The following values are all machine-learning estimates of the named functional's results, rather than calculations or measurements. Some random noise has been added.

Going by ML-estimated r2SCAN, the dopant segregation energy (positive if the dopant prefers the semiconductor interior to every interface site) for the VPt3 (relaxed from COD 2311011)/SiGe(001) interface with a single B atom replacing Si (remark: an idealized interface) should be 0.08 eV.
The ML-estimated r2SCAN dopant segregation energy (positive if the dopant prefers the semiconductor interior to every interface site) for the Fe interstitial placed at the Hf3Si2-on-Si(111) interface (remark: an idealized interface) is -2.3 eV.
Applied to one Zn atom in an interstitial position at the interface that Ge(110) forms with Zr3Si2 (remark: an idealized interface), ML-estimated r2SCAN gives the interface segregation energy as -1.9 eV.
The predicted interface segregation energy (lowest-energy interface site minus semiconductor bulk site) for Sn on a host lattice site at the junction of SrSi (relaxed from COD 1538529) and Si(110) (remark: an idealized interface), using ML-estimated r2SCAN, is -0.70 eV.
